Predictions of a model fitted to DFT for possibly hypothetical materials (not first-principles results):

When Zr2Y2Sn (space group Cmmm) is calculated with ML-r2SCAN, the resistivity–mean free path product along the worst axis is 30.2 ×10⁻¹⁶ Ω m².

We ran ML-r2SCAN on Ta3TiGaCu (space group C2/m) and found that its resistivity–mean free path product along the worst axis is 22.3 ×10⁻¹⁶ Ω m².

When Y2Pd4GaZr3 (space group P-4m2) is calculated with ML-r2SCAN, the resistivity–mean free path product along the worst axis is 41.3 ×10⁻¹⁶ Ω m².

We ran ML-r²SCAN+rVV10 on Ca2Y8Mn2Te9 (space group C2/m) and found that its resistivity–mean free path product along the worst axis is 113 ×10⁻¹⁶ Ω m².

We ran ML-r2SCAN on NbWAl (space group Imma) and found that its resistivity–mean free path product along the worst axis is 19.3 ×10⁻¹⁶ Ω m².

When ScZn17Ta (space group R3m) is calculated with ML-r2SCAN, the resistivity–mean free path product along the worst axis is 23.0 ×10⁻¹⁶ Ω m².

When La6Si3Ir4Rh2 (space group P-4m2) is calculated with ML-r2SCAN, the resistivity–mean free path product along the worst axis is 52 ×10⁻¹⁶ Ω m².

We ran ML-r2SCAN on CaAl (space group Cmcm) and found that its resistivity–mean free path product along the worst axis is 33.9 ×10⁻¹⁶ Ω m².

We ran ML-r2SCAN on Mg3Ir4Al7 (space group I4/mmm) and found that its resistivity–mean free path product along the worst axis is 27.7 ×10⁻¹⁶ Ω m².

We ran ML-r²SCAN+rVV10 on Ba6AsS2I3 (space group C2/m) and found that its resistivity–mean free path product along the worst axis is 38.4 ×10⁻¹⁶ Ω m².

When U4Ru2Rh (space group R-3m) is calculated with ML-r2SCAN, the resistivity–mean free path product along the worst axis is 24.4 ×10⁻¹⁶ Ω m².

We ran ML-r2SCAN on LaNi4Zn2 (space group I4/mmm) and found that its resistivity–mean free path product along the worst axis is 17.8 ×10⁻¹⁶ Ω m².

When Ra2As3P4Os6 (space group Imm2) is calculated with ML-r2SCAN, the resistivity–mean free path product along the worst axis is 83 ×10⁻¹⁶ Ω m².

We ran ML-r2SCAN on Ba5Cu2As (space group C2/c) and found that its resistivity–mean free path product along the worst axis is 120 ×10⁻¹⁶ Ω m².

When V5Mg4Co (space group P4/mmm) is calculated with ML-r2SCAN, the resistivity–mean free path product along the worst axis is 78 ×10⁻¹⁶ Ω m².

When ScNb8Ge7Mo3 (space group P6/m) is calculated with ML-r2SCAN, the resistivity–mean free path product along the worst axis is 34.9 ×10⁻¹⁶ Ω m².